# Learned estimates of DFT results for real and hypothetical materials

ML-HSE06 with spin-orbit coupling run on SrSiSb2 in I4/mcm finished: estimated band-gap energy = 0.00 eV
ML-HSE run on monoclinic Tb7YTl8P16Se48 in P2_1, monoclinic (remark: 4f levels left out) finished: estimated band-gap energy = 2.07 eV
ML-HSE run on cubic La-Ca-Zn-In compound LaCaZnIn in F-43m, cubic finished: estimated band-gap energy = 0.00 eV
ML-G0W0 with spin-orbit coupling run on CaMgSe2 in Fd-3m finished: estimated band-gap energy = 3.92 eV
ML-HSE run on orthorhombic Mg3GeRh4 in Pmmm, orthorhombic finished: estimated band-gap energy = 0.00 eV
ML-HSE run on orthorhombic AgHgAlTe3 (silver mercury aluminum telluride) in P222_1, orthorhombic finished: estimated band-gap energy = 1.19 eV
ML-HSE run on monoclinic Au2P7 (gold phosphide) in C2/m, monoclinic finished: estimated band-gap energy = 0.88 eV
ML-HSE06+D3 run on monoclinic Ca14Sn2SbAs7Br8 in C2/m, monoclinic finished: estimated band-gap energy = 1.07 eV
ML-HSE run on triclinic C16H26Tc2Sb2O8 in P1, triclinic finished: estimated band-gap energy = 3.36 eV
ML-DD-r²SCANH with spin-orbit coupling run on monoclinic Sr2ZnO3 (strontium zinc oxide) in Cc, monoclinic finished: estimated band-gap energy = 4.97 eV
ML-HSE run on monoclinic BaInTaO5 (barium indium tantalum oxide) in C2/c, monoclinic finished: estimated band-gap energy = 4.32 eV
ML-HSE run on orthorhombic ZrMo3Te6I2 in Cmcm, orthorhombic finished: estimated band-gap energy = 1.07 eV